# Properties predicted by machine learning for real and hypothetical materials (not simulated directly)

Na3PdF6 (space group P21/c) | ML-r2SCAN meta-GGA | shear modulus G: 20.3 GPa
PbPt2Al4O11 (lead platinum aluminum oxide) (space group P63mc) | ML-r2SCAN meta-GGA | shear modulus G: 100 GPa